- Na2Li2SiBiB6 (R-3m): ML-DD-r2SCANH with spin-orbit coupling predicted band gap 1.47 eV
- ZnHfN2 (I-42d): ML-GW (G0W0@r2SCAN) predicted band gap 3.60 eV